Machine-learning estimates, not calculations

Formula  Space group  Case  Theory  Result
theta-Al2O3  C2/m  Ga at an Al site paired with Sr at an Al site  ML-predicted HSE06  binding energy (positive if they attract) (between neutral defects) 0.06 eV
monoclinic HfO2  P21/c  nearest-neighbor pair of a F_O substitution and an As_O substitution  surrogate HSE06  complex binding energy for total charge +3 -0.09 eV
diamond cubic Si  Fd-3m  nearest-neighbour configuration of an extra Mn atom between lattice sites and the Mn interstitial  ML-predicted HSE06  complex binding energy with E_F at the valence band's top -0.04 eV
zinc-blende AlAs  -  La_Al substitution next to substitutional Mg on the Al sublattice  surrogate HSE06  binding energy at E_F = mid-gap 0.01 eV
wurtzite AlN  -  first-neighbour pair formed by a single C interstitial and the Co interstitial  ML-estimated HSE06  fixed-charge binding energy for C_i(+1) + Co_i(+2) → C_i–Co_i(+3) -0.28 eV
bixbyite In2O3  Ia-3  substitutional Be on the In site paired with substitutional Hf on the In site at nearest-neighbour distance  ML-estimated HSE06  binding energy (positive if they attract) (Be_In(-1) + Hf_In(+1) → Be_In–Hf_In(0)) 0.52 eV
β-Ga2O3  C2/m  Mo at a site normally held by Ga with Sr on the Ga sublattice as its nearest neighbour  ML-predicted HSE06  binding energy evaluated at the conduction band's bottom 0.05 eV
germanium  -  complex of an extra, interstitial Cl atom and a F interstitial  ML-HSE06  E_B (neutral) 1.44 eV